Rough figures, taken from calculations and perturbed at random

approximate HSE06 gives Sn on the Hf site beside a C atom occupying an O site in monoclinic HfO2 in P21/c a Fermi-level-dependent binding energy at mid-gap of 0.98 eV. approximate HSE06 gives the Cl_C-N_C pair in 4H-SiC (remark: Cl_C–N_C(+4) may not be converged) a pair binding energy at total charge +4 of -1.52 eV.